Estimated by a model fitted to DFT

Crystal  Method  W_sep [J m-2]
C15 YNi2(111) on a β′-TaRu(110) substrate  ML-r²SCAN+rVV10  3.81